# ML estimates for real and hypothetical materials (not calculations)

Q: What does ML-r2SCAN meta-GGA give for the a-SiO2/a-HfO2 interface with P–Li oxide interlayer (cation ratio 75:25) (remark: a learned potential made the glass; this method failed a lab check; the HfO2 is largely crystalline)?
A: The threshold-voltage change (ΔVTH) is -0.706 V.

Task: estimate the ML-r2SCAN meta-GGA result for the a-SiO2/a-HfO2 interface with Pb–V oxide interlayer (cation ratio 75:25) (remark: a learned potential made the glass; this method failed a lab check; the HfO2 is largely crystalline).
Answer: threshold-voltage change (ΔVTH) -0.756 V

Task: estimate the ML-r2SCAN meta-GGA result for the a-SiO2/a-HfO2 interface with Be–Y oxide interlayer (cation ratio 50:50) (remark: a learned potential made the glass; this method failed a lab check; the HfO2 is largely crystalline).
Answer: threshold-voltage change (ΔVTH) -0.192 V

Q: What does ML-r2SCAN meta-GGA give for the a-SiO2/a-HfO2 interface with Lu–W oxide interlayer (cation ratio 75:25) (remark: a learned potential made the glass; this method failed a lab check; the HfO2 is largely crystalline)?
A: The threshold-voltage change (ΔVTH) is -0.121 V.

Task: estimate the ML-r2SCAN meta-GGA result for the a-SiO2/a-HfO2 interface with Ga–Pb oxide interlayer (cation ratio 75:25) (remark: a learned potential made the glass; this method failed a lab check; the HfO2 is largely crystalline).
Answer: threshold-voltage change (ΔVTH) -0.269 V

Task: estimate the ML-r2SCAN meta-GGA result for amorphous SiO2/HfO2 with an oxide layer of 50% Gd and 50% Nb (remark: a learned potential made the glass; this method failed a lab check; the HfO2 is largely crystalline).
Answer: threshold-voltage change (ΔVTH) -0.208 V

Q: What does ML-r2SCAN meta-GGA give for the a-SiO2/a-HfO2 interface with Y–Nd oxide interlayer (cation ratio 75:25) (remark: a learned potential made the glass; this method failed a lab check; the HfO2 is largely crystalline)?
A: The threshold-voltage change (ΔVTH) is -0.447 V.

Task: estimate the ML-r2SCAN meta-GGA result for amorphous SiO2/HfO2 with an oxide layer of 75% Li and 25% P (remark: a learned potential made the glass; this method failed a lab check; the HfO2 is largely crystalline).
Answer: threshold-voltage change (ΔVTH) -0.783 V

Task: estimate the ML-r2SCAN meta-GGA result for the a-SiO2/a-HfO2 interface with Gd–Sc oxide interlayer (cation ratio 50:50) (remark: a learned potential made the glass; this method failed a lab check; the HfO2 is largely crystalline).
Answer: threshold-voltage change (ΔVTH) -0.297 V

Q: What does ML-r2SCAN meta-GGA give for amorphous SiO2/HfO2 with an oxide layer of 75% Sr and 25% Hg (remark: a learned potential made the glass; this method failed a lab check; the HfO2 is largely crystalline)?
A: The threshold-voltage change (ΔVTH) is -1.199 V.

Task: estimate the ML-r2SCAN meta-GGA result for the a-SiO2/a-HfO2 interface with Pb–Te oxide interlayer (cation ratio 50:50) (remark: a learned potential made the glass; this method failed a lab check; the HfO2 is largely crystalline).
Answer: threshold-voltage change (ΔVTH) -0.827 V

Q: What does ML-r2SCAN meta-GGA give for the a-SiO2/a-HfO2 interface with B–Lu oxide interlayer (cation ratio 50:50) (remark: a learned potential made the glass; this method failed a lab check; the HfO2 is largely crystalline)?
A: The threshold-voltage change (ΔVTH) is -0.186 V.

Q: What does ML-r2SCAN meta-GGA give for the a-SiO2/a-HfO2 interface with Cs–Sc oxide interlayer (cation ratio 50:50) (remark: a learned potential made the glass; this method failed a lab check; the HfO2 is largely crystalline)?
A: The threshold-voltage change (ΔVTH) is -1.089 V.

Task: estimate the ML-r2SCAN meta-GGA result for amorphous SiO2/HfO2 with an oxide layer of 75% Ca and 25% Sc (remark: a learned potential made the glass; this method failed a lab check; the HfO2 is largely crystalline).
Answer: threshold-voltage change (ΔVTH) -0.694 V

Q: What does ML-r2SCAN meta-GGA give for (Nb,Sc)Ox-inserted amorphous SiO2/HfO2 at a cation dose of 3.6×10¹⁴ cm⁻² (50% Nb, 50% Sc) (remark: a learned potential made the glass; this method failed a lab check; the HfO2 is largely crystalline)?
A: The threshold-voltage change (ΔVTH) is -0.110 V.

Task: estimate the ML-r2SCAN meta-GGA result for the a-SiO2/a-HfO2 interface with Sn–Cs oxide interlayer (cation ratio 75:25) (remark: a learned potential made the glass; this method failed a lab check; the HfO2 is largely crystalline).
Answer: threshold-voltage change (ΔVTH) -0.562 V

Task: estimate the ML-r2SCAN meta-GGA result for the a-SiO2/a-HfO2 interface with B–Nd oxide interlayer (cation ratio 75:25) (remark: a learned potential made the glass; this method failed a lab check; the HfO2 is largely crystalline).
Answer: threshold-voltage change (ΔVTH) -0.312 V

Task: estimate the ML-r2SCAN meta-GGA result for the a-SiO2/a-HfO2 interface with Ce–Zr oxide interlayer (cation ratio 75:25) (remark: a learned potential made the glass; this method failed a lab check; the HfO2 is largely crystalline).
Answer: threshold-voltage change (ΔVTH) -0.440 V

Q: What does ML-r2SCAN meta-GGA give for a-SiO2/ZrO_x/a-HfO2 (remark: a learned potential made the glass; this method failed a lab check; the HfO2 is largely crystalline)?
A: The threshold-voltage change (ΔVTH) is -0.091 V.

Q: What does ML-r2SCAN meta-GGA give for amorphous SiO2/HfO2 with an oxide layer of Te (remark: a learned potential made the glass; this method failed a lab check; the HfO2 is largely crystalline)?
A: The threshold-voltage change (ΔVTH) is -0.913 V.

Task: estimate the ML-r2SCAN meta-GGA result for (Ba,La)Ox-inserted amorphous SiO2/HfO2 at a cation dose of 3.6×10¹⁴ cm⁻² (50% Ba, 50% La) (remark: a learned potential made the glass; this method failed a lab check; the HfO2 is largely crystalline).
Answer: threshold-voltage change (ΔVTH) -1.063 V

Q: What does ML-r2SCAN meta-GGA give for the a-SiO2/a-HfO2 interface with Th–Ce oxide interlayer (cation ratio 75:25) (remark: a learned potential made the glass; this method failed a lab check; the HfO2 is largely crystalline)?
A: The threshold-voltage change (ΔVTH) is -0.440 V.

Task: estimate the ML-r2SCAN meta-GGA result for amorphous SiO2/HfO2 with an oxide layer of 50% Y and 50% Ti (remark: a learned potential made the glass; this method failed a lab check; the HfO2 is largely crystalline).
Answer: threshold-voltage change (ΔVTH) -0.188 V

Task: estimate the ML-r2SCAN meta-GGA result for the a-SiO2/a-HfO2 interface with Be–Nb oxide interlayer (cation ratio 50:50) (remark: a learned potential made the glass; this method failed a lab check; the HfO2 is largely crystalline).
Answer: threshold-voltage change (ΔVTH) -0.029 V